Estimated by a model fitted to DFT

estimated HSE06 run on beta-Ga2O3, N_i defect next to an extra Cu atom between lattice sites (remark: shallow levels aren't counted) finished: energy of the +4/+3 transition above the valence band top = 0.76 eV